# A fitted model's guesses for known or invented materials (not calculations)

1. scandium zinc germanide (Sc$_2$Zn$_3$Ge) (#25): ML-r²SCAN reflectance at a wavelength of 633 nm 50.7 %
2. Ba2Zn7Cu4Sn7 (Fmm2): ML-r²SCAN reflectance at a wavelength of 633 nm 68.0 %
3. Y2MgGa2 (P4/mbm): ML-r²SCAN reflectance at a wavelength of 633 nm 53.1 %
4. intermetallic Ti$_2$Rh$_3$Zn (#164): ML-r²SCAN reflectance at a wavelength of 633 nm 47.8 %
5. magnesium phosphide (Mg$_2$P) (#12): ML-r²SCAN reflectance at a wavelength of 633 nm 37.1 %
6. niobium gallium germanide (Nb$_6$GaGe) (#200): ML-r²SCAN reflectance at a wavelength of 633 nm 58.2 %
7. intermetallic Sc$_2$Mg$_2$Pt (#139): ML-r²SCAN reflectance at a wavelength of 633 nm 64.2 %
8. copper germanide (Cu$_2$Ge) (#2): ML-r²SCAN reflectance at a wavelength of 633 nm 67.5 %
9. intermetallic LaZr$_2$In$_7$ (#139): ML-r²SCAN reflectance at a wavelength of 633 nm 59.5 %
10. intermetallic Pt$_2$Zn$_3$Ga$_5$ (#72): ML-r²SCAN reflectance at a wavelength of 633 nm 62.9 %
11. HfZr6Mn4Al6 (P-6m2): ML-r²SCAN reflectance at a wavelength of 633 nm 54.8 %
12. Ge5B3Ir2RuPt3 (P-3m1): ML-r²SCAN reflectance at a wavelength of 633 nm 50.5 %
13. Hf3Ir2Au3 (P-62m): ML-r²SCAN reflectance at a wavelength of 633 nm 52.7 %
14. W$_6$In$_8$Al$_{12}$Ti$_4$Hf$_5$ (#143): ML-r²SCAN reflectance at a wavelength of 633 nm 53.9 %
15. Sr8Al9In21 (Pmmm): ML-r²SCAN reflectance at a wavelength of 633 nm 64.3 %
16. YCr4Zn (F-43m): ML-r²SCAN reflectance at a wavelength of 633 nm 54.3 %
17. lanthanum rhodium zirconium boride (LaRh$_2$ZrB) (#149): ML-r²SCAN reflectance at a wavelength of 633 nm 49.0 %
18. Pd$_4$Zr$_2$Si$_3$P (#99): ML-r²SCAN reflectance at a wavelength of 633 nm 50.9 %
19. intermetallic TcAu$_2$Tl$_5$ (#174): ML-r²SCAN reflectance at a wavelength of 633 nm 62.7 %
20. In4CoCu4B2Pd9 (P4/mmm): ML-r²SCAN reflectance at a wavelength of 633 nm 60.6 %
21. Mg2Sn4Pd25Pt6 (Immm): ML-r²SCAN reflectance at a wavelength of 633 nm 66.2 %
22. lanthanum tantalum platinum boride (La$_2$Ta$_4$PtB$_4$) (#221): ML-r²SCAN reflectance at a wavelength of 633 nm 51.5 %
23. LiMg3Pd2AgSn3 (P3m1): ML-r2SCAN+rVV10 reflectance at a wavelength of 633 nm 65.5 %
24. lanthanum aluminum arsenide (La$_3$Al$_4$As$_4$) (#71): ML-r²SCAN reflectance at a wavelength of 633 nm 45.7 %
25. tantalum rhodium sulfide (Ta$_2$RhS$_6$) (#12): ML-r2SCAN+rVV10 reflectance at a wavelength of 633 nm 31.9 %
26. Sr3La5Ce10As18 (F-43m): ML-r2SCAN+rVV10 reflectance at a wavelength of 633 nm 36.9 %
27. Sn$_3$Zr$_4$SiTe$_4$ (#111): ML-r²SCAN reflectance at a wavelength of 633 nm 44.9 %
28. niobium palladium oxide (NbPd$_2$O$_2$) (#12): ML-r²SCAN reflectance at a wavelength of 633 nm 43.7 %
29. barium titanium cobalt phosphide (BaTiCo$_4$P$_4$) (#123): ML-r²SCAN reflectance at a wavelength of 633 nm 48.9 %
30. intermetallic SrNi$_5$ (#191): ML-r²SCAN reflectance at a wavelength of 633 nm 61.8 %
31. Se$_2$Be$_{17}$ (#166): ML-r²SCAN reflectance at a wavelength of 633 nm 49.6 %
32. gallium palladium platinum phosphide (Ga$_2$PdPt$_3$P$_4$) (#115): ML-r²SCAN reflectance at a wavelength of 633 nm 49.5 %